Rough figures, taken from calculations and perturbed at random

[approximate HSE06] wurtzite BeO (P6₃mc), V_{Be}-Li_{Be} associate (remark: Li_Be–v_Be(+2) can rearrange into a lower defect; the host may rearrange around Li_Be–v_Be(+2); Li_Be–v_Be(+1) can rearrange into a lower defect; Li_Be–v_Be can rearrange into a lower defect): (2+/+) CTL above the VBM = 0.29 eV